# ML estimates for known or invented materials (not calculations)

We ran ML-DFT-r2SCAN on cubic MnNi2Ge [Fm-3m, #225] and found that its ρ(300 K) is 21.3 uOhm cm. When orthorhombic FeMn3As2 [Ibam, #72] is calculated with ML-DFT-PBEsol, the ρ(300 K) is 113 uOhm cm. We ran ML-DFT-r2SCAN on rhombohedral Mg2NbC2 [R-3m, #166] and found that its ρ(300 K) is 23.5 uOhm cm. We ran ML-DFT-r2SCAN on rhombohedral Sc2Ge2Hf [R-3m, #166] and found that its ρ(300 K) is 44.3 uOhm cm. We ran ML-DFT-r2SCAN on hexagonal Ga2Ta2N [P63/mmc, #194] and found that its ρ(300 K) is 26.5 uOhm cm. When tetragonal U2Np3 [I4/mmm, #139] is calculated with ML-PBEsol+SOC, the ρ(300 K) is 40.2 uOhm cm. We ran ML-DFT-r2SCAN on orthorhombic GaPd2 [Pnma, #62] and found that its ρ(300 K) is 15.7 uOhm cm. When monoclinic Tm3ErTb2 [C2/c, #15] is calculated with ML-DFT-r2SCAN, the ρ(300 K) is 90 uOhm cm.